Surrogate-model predictions

Within ML-predicted DFT-HSE06, the Zr-Cr pair (Zr_Hf–Cr_i) in monoclinic HfO2 (P21/c) is found to have a binding energy of the complex (Zr_Hf^0 + Cr_i^2+ → (Zr_Hf–Cr_i)^2+, positive if bound) of 0.06 eV.